These calculated values have been blurred a little, so none is exact

Task: estimate the approximate HSE06 result for the Al_Ga-Be_Ga complex in wurtzite GaN [P63mc].
Answer: binding energy (positive if they attract) (Al_Ga(0) + Be_Ga(-1) → Al_Ga–Be_Ga(-1)) 0.27 eV

Q: What does approximate HSE06 give for C on O's site next to Sn on Ga's site in beta-Ga2O3 [C2/m]?
A: The energy gain upon C_O(0) + Sn_Ga(+1) → C_O–Sn_Ga(+1) is 0.45 eV.

Task: estimate the approximate HSE06 result for the 1NN complex of the Zn_Al substitutional defect with substitutional Ca on the Al site in wurtzite AlN.
Answer: transition level below conduction band (-1/-2) 3.73 eV

Task: estimate the approximate HSE06 result for the As_Ge-Sb_Ge complex in diamond-cubic Ge [Fd-3m].
Answer: transition level for +2/0 relative to the VBM 0.35 eV